Estimated by a model fitted to DFT

[estimated r2SCAN+rVV10] HfW2(110) [Fd-3m]/RuO2(100) [P4_2/mnm] interface: work of separation per unit area = 6.2 J m⁻²
[estimated r2SCAN+rVV10] Co2FeSi(111) [Fm-3m]/4H SiC(10-10) interface (remark: this method failed a lab check: work of separation): work of separation per unit area = 4 J m⁻²
[estimated r2SCAN+rVV10] Ir(111) [Fm-3m]/NbGe2(10-11) [P6_222] interface: work of separation per unit area = 4.1 J m⁻²
[estimated r2SCAN+rVV10] W(100) [Pm-3n]/BaBr2(100) [Pnma] interface (remark: this method failed a lab check: work of separation): work of separation per unit area = 0.9 J m⁻²